Machine-learning estimates, not calculations

{"compound": "HfO2", "space_group": "Pca21", "system": "Pd migration by the interstitial mechanism, polar orthorhombic, charge +2", "method": "estimated r2SCAN", "migration barrier [eV]": 2.17}